Learned estimates of DFT results

formula, space group, theory, spin-orbit-corrected cohesive energy E_coh [eV per atom]
Ti5InCo7Sb9, P3, ML-r2SCAN meta-GGA, 3.99
Ba2Cd2O2TeS, P3m1, ML-r2SCAN+rVV10, 4.03
Nb7P4, C2/m, ML-r2SCAN meta-GGA, 6.24
Ta4Ti6GaCoSb4, I422, ML-r2SCAN meta-GGA, 5.15
RhY3Ir, P21/m, ML-r2SCAN meta-GGA, 5.52
Ca2HfAl10Co2Rh6, Imm2, ML-r2SCAN meta-GGA, 4.92
TiMgSi, P4/nmm, ML-r2SCAN meta-GGA, 4.08
Ba2Ca2Bi2Se, I4/mmm, ML-r2SCAN+rVV10, 3.66
Y3PtRh2Al3, P-62m, ML-r2SCAN meta-GGA, 5.29
W2PdTe6, Cmmm, ML-r2SCAN+rVV10, 3.87
Y2NbPt9, P4/mmm, ML-r2SCAN meta-GGA, 6.02
Pb4CdF10, R-3m, ML-r2SCAN meta-GGA, 3.55
La15Sn3Ge4Te2Se6, C2/m, ML-r2SCAN+rVV10, 5.27
MoRuAs2, P2_1, ML-r2SCAN+rVV10, 4.84
Sr12Ta7Nb14, C2/m, ML-r2SCAN meta-GGA, 4.68
Mg2Pd3O8, C2/m, ML-r2SCAN meta-GGA, 4.22